* (111) Sr2TeRuO6 surface (P21/c, no. 14): ML-r2SCAN surface formation energy 0.79 J m-2
* CsDy3Se5 (Pnma, no. 62), N_Se defect: ML-DD-RSH-CAM (remark: further charges may be stable; 4f levels left out) acceptor level (0/-1) above E_v 0.53 eV
* SrV2O2F8 (P-1, no. 2): ML-r2SCAN and r2SCAN+rVV10 high-frequency dielectric constant 2.67
* YCu6P4 (P-6m2, no. 187): ML-r2SCAN plasma frequency 3.48 eV
* Nb24Ga4Sb3As (C2/m, no. 12): ML-r2SCAN+rVV10 estimated energy gap 0.00 eV
* Na3La2YS6 (C2/m, no. 12), Na_S defect: ML-DD-RSH-CAM (remark: further charges may be stable) acceptor level (0/-1) above E_v 3.85 eV
* amorphous SnxTi1−xO2 (x = 0.7)/SiGe3 insulator-semiconductor interface: ML-r2SCAN with hybrid band edges (remark: a learned potential made the glass; this method failed a lab check) conduction band discontinuity (Sn0.7Ti0.3O2 relative to SiGe3) -0.10 eV
* (100) K6V3Ag3Se8S4 surface (P-1, no. 2): ML-r2SCAN+rVV10 surface formation energy 0.27 J m-2